A fitted model's guesses for real and hypothetical materials.

According to ML-r²SCAN+rVV10, a TiAl(101)/Co-terminated CoSi(111) stack (remark: this method failed a lab check) has a separation work of 3.70 J m⁻².

According to ML-r²SCAN+rVV10, amorphous Zn71Ge19Ba10 oxide (remark: a learned potential made the glass) has a density of 5.30 g cm⁻³.

At the ML-r2SCAN level, the (100) surface of C14H21NO in P21 shows a specific surface energy of 0.05 J m⁻².

According to ML-r2SCAN, HfN/Cd2SeTe(110) has a γ_int of 0.94 J m⁻².

According to ML-r²SCAN with HSE06's shift, amorphous W44B33Ti23 oxide (remark: a learned potential made the glass; this method failed a lab check) has an estimated Tauc gap of 4.17 eV.

At the ML model of a dielectric-dependent hybrid with spin–orbit coupling level, the BaTiO3/SrHf0.5Ti0.5O3 heterojunction, strained to LaScO3 (001) (remark: this method failed a lab check) shows a barrier height for holes going from BaTiO3 to SrHf0.5Ti0.5O3 of 0.53 eV.

According to ML-HSE06 with spin–orbit coupling, the In0.0625Al0.9375As0.6875Sb0.3125/Hg0.0625Zn0.9375S0.125Te0.875 heterojunction, strained to InP (001) (remark: this method failed a lab check) has a barrier height for holes going from In0.0625Al0.9375As0.6875Sb0.3125 to Hg0.0625Zn0.9375S0.125Te0.875 of -0.06 eV.

At the ML-r2SCAN level, Sc4Ag2AuIn in R-3m shows a ΔEf of -0.49 eV atom⁻¹.

According to ML-r²SCAN+U, K2MnCrF6 in I4/mmm has a CBM effective mass of 2.11 mₑ.

At the ML-r²SCAN+rVV10 level, amorphous Si80Mg11P9 oxide (remark: a learned potential made the glass) shows a density of 2.30 g cm⁻³.

At the ML-r2SCAN level, V3Zr4Hf9N8 in C2/m shows a bulk elastic modulus of 200 GPa.

At the ML model of the study of adsorption in HSE06+D4 (starting from r²SCAN's structures) level, the (011) surface of CaB2C6 in Cccm shows an adsorption energy E_ads of CO calculated using HSE06 with the D4 dispersion correction of -1.45 eV.

At the ML-r2SCAN level, AlPd5La2 in P4/mmm shows a G-modulus of 29.6 GPa.

According to ML-r2SCAN, Mg2SrBe3Si4O14 in Cm has an ε(0) of 7.3.

At the ML-HSE06 level, Rb2Li2TeRuO7 in Pnn2 shows a high-frequency dielectric constant ε∞ of 3.37.

At the ML-r2SCAN level, amorphous Zn44Mg33Sn14Ga9 oxide (remark: a learned potential made the glass) shows a static relative permittivity of 12.2.

At the ML-r2SCAN level, non-crystalline Co48B38La14 (remark: a learned potential made the glass) shows an energy of formation from the elements of -0.12 eV atom⁻¹.

At the ML-r²SCAN+rVV10 level, Ge34Te61Se5 glass (remark: a learned potential made the glass) shows a density of 5.34 g cm⁻³.

According to ML-r2SCAN, largely disordered Tl3Ni on a-HfO2 (remark: a learned potential made the glass; this method failed a lab check) has a metal gate effective work function of 3.91 eV.

At the ML-r²SCAN+rVV10 level, the (010) surface of Rb2MnTe2 in Ibam shows a specific surface energy of 0.22 J m⁻².

According to ML-r2SCAN, Zr3IrPt2Zn3 in P-62m has a plasma energy of 3.52 eV.

At the ML-r²SCAN+rVV10 level, monolayer PdSe2/IrO2(110) shows an unrelaxed work of separation W_sep of 1.06 J m⁻².

According to ML-r2SCAN, IrNi3Cu4Mg5Gd in Cmcm has an estimated bandgap of 0.00 eV.

According to ML-r2SCAN, the (100) surface of ScAlTiO5 in C2/c has a valence band maximum below the vacuum level of 6.95 eV.

At the ML-r2SCAN level, Au2Ti2O7 in Fd-3m (temperature: 300) shows an isotropic average of the lattice thermal conductivity tensor at 300 K without isotopic disorder (phonon Boltzmann equation, r2SCAN meta-GGA) of 2.69 W m⁻¹ K⁻¹.

According to ML-r²SCAN+rVV10, Sb21Ge30Se49 glass (remark: a learned potential made the glass) has an energy of formation from the elements of -0.11 eV atom⁻¹.

According to ML-r2SCAN, largely disordered ZrSr on a-HfO2 (remark: a learned potential made the glass) has an unrelaxed work of separation of 3.36 J m⁻².

According to ML-r²SCAN+rVV10, P63/mmc MgMoN2(0001) on Cmce BaB2Se6(001) (remark: this method failed a lab check) has an ideal work of separation (W_sep) of 1.26 J m⁻².

At the ML-r2SCAN level, Na3YbC3O9 in C2/m (T = 300 K) shows a κL (isotopically pure) of 1.40 W m⁻¹ K⁻¹.

At the ML-r2SCAN level, largely disordered NiMn on a-Al2O3 (remark: a learned potential made the glass; this method failed a lab check) shows a metal gate effective work function of 4.39 eV.

According to ML-r²SCAN+rVV10, 33.8Al2O3-45.5ZrO2-16.6TiO2-4.1B2O3 glass (mol%) (remark: a learned potential made the glass) has an energy of formation from the elements of -3.34 eV atom⁻¹.

At the ML-r2SCAN level, GaPdRhHf in I-4m2 shows an estimated bandgap of 0.00 eV.